Values estimated by a neural network for known or invented materials (not calculations):

| Formula | Space group | Functional | Elastic tensor component C11 [GPa] |
|---|---|---|---|
| Ti4NbC3N2 | C2/m | ML-r²SCAN | 560 |
| Sr6IrP2 | P-62m | ML-r²SCAN+rVV10 | 65 |
| BaSr3Ti4O12 | P4/mmm | ML-r²SCAN | 346 |
| Ca2NiBaF8 | P2/m | ML-r²SCAN | 116 |
| ScBiFe2O6 | R3 | ML-r²SCAN+U | 294 |
| Y5Ag9PtRh | I4/mmm | ML-r²SCAN | 125 |
| Ta11Nb5 | Pm | ML-r²SCAN | 268 |
| Ta3O2 | P-1 | ML-r²SCAN | 386 |
| Cs2TlErBr6 | P-3m1 | ML-r²SCAN+rVV10 | 24 |
| K2ZnCuSi3O9 | C2221 | ML-r²SCAN | 114 |
| Rb3LaSe | P21/m | ML-r²SCAN+rVV10 | 15 |
| CaSm2U6O18 | C2 | ML-r²SCAN | 279 |
| C34H30Bi2CrO12 | P-1 | ML-r²SCAN+rVV10 | 31 |
| TiRhSbO6 | P42nm | ML-r²SCAN+U | 276 |
| Sr2Ni3AlSn4 | P-4m2 | ML-r²SCAN | 125 |
| HfNiRu2B | P4/mmm | ML-r²SCAN | 469 |
| Ti4Mn2O | Fd-3m | ML-r²SCAN | 245 |
| CaY2Pd | Cmcm | ML-r²SCAN+rVV10 | 67 |
| CoRuIrPt | P4mm | ML-r²SCAN | 558 |
| Ga6FeCoP8 | R3m | ML-r²SCAN | 176 |
| Sr3V7AgSe4O18 | C2/c | ML-r²SCAN | 85 |
| Rh3Sb | P63/mmc | ML-r²SCAN | 337 |
| Cu6HfPdO8 | P21 | ML-r²SCAN | 206 |
| Y3Pd2In2 | P-31m | ML-r²SCAN | 115 |